Estimates, from a fitted model

For each compound: ML-estimated formation energy [eV/atom]; ML-estimated bulk modulus [GPa]; ML-estimated atomic volume Ω [Å³]; ML-estimated fusion temperature [K]; ML-estimated highest phonon frequency [cm-1]
Ru5Y, -0.05 206 16.26 2158 279
CoI3 (P63/mcm, no. 193), -0.27 14.3 34.0 578 222
Zn2Si (Fm-3m), -0.05 77 17.27 982 252
Sb2S5, -0.21 18.3 24.7 681 429
AlAgH4, 0.04 24.3 11.59 474 2076
PtMn5, -0.22 115 13.85 1602 284
Co2TiAu, -0.29 197 13.27 1634 255
ordered Sn0.5Si0.5O2 (I41/amd, no. 141), -2.51 190 10.84 1892 1024
ErO3Rh (Pnma, no. 62), -2.52 202 11.19 2056 649
Na8Al2O7, -2.23 61 13.40 1378 712
Sb2As4O13, -1.40 36.2 14.22 941 930
HoNiIn4, -0.42 75 21.4 1129 203
HPt3, 0.01 258 12.09 1376 526
GaBr3Cl6, -0.65 7.6 31.0 270 480
Mn2Ga2S7, -0.81 40.6 21.1 1122 437
WSiO4, -2.48 170 10.67 1660 1004
Li0.9In1.1 (Fd-3m, no. 227), -0.27 38.6 20.3 804 309
Nb10Pt (C2/m), -0.17 198 17.68 2141 249
HfGeS4, -1.09 43.8 21.8 1396 428
Cs2NaPrCl6, -2.49 20.3 32.2 1055 262
VNO, -1.54 119 11.26 1419 936
S0.04SnTe0.96, -0.31 37.8 31.5 1028 59.4
LiSmO2, -3.16 106 12.99 1987 563
CeHO, -2.44 88 14.18 2011 990